| Compound | Space group | Method | Remark | Result |
|---|---|---|---|---|
| a-SiO2/(Ti,P)Ox/a-HfO2 (Ti:P = 75:25 in the interlayer) | - | ML-DFT-r2SCAN | a learned potential made the glass; this method failed a lab check; the HfO2 is largely crystalline | threshold voltage shift -0.207 V |
| Si (111) with a RuB2 overlayer, with segregated Mo | - | ML-r2SCAN with HSE06 band edges | this method failed a lab check | Ec − EF at the interface 0.58 eV |
| cubic Ta26CuC27 | No. 225 | ML-DFT-r2SCAN | without LO-TO splitting | maximum zone-center phonon frequency (no LO-TO splitting) 709 cm-1 |
| Mg (0001)/WB (112) interface | - | ML-r2SCAN+rVV10 | this method failed a lab check | reversible work per unit area to separate the interface into two free surfaces 2.36 J/m^2 |
| monoclinic Cu2TcBr6 | No. 14 | ML-DFT-r2SCAN | - | K0 14.8 GPa |
| orthorhombic AgPd6Sb | No. 69 | ML-DFT-r2SCAN | - | plasma frequency 4.32 eV |
| tetragonal Sr2N | No. 139 | ML-r2SCAN+rVV10 | - | ΔEf -0.61 eV per atom |
| W44Mo33B23 glass | - | ML-DFT-r2SCAN | a learned potential made the glass; the modulus is about 15% above a fully relaxed glass's | modulus of elasticity in tension 248 GPa |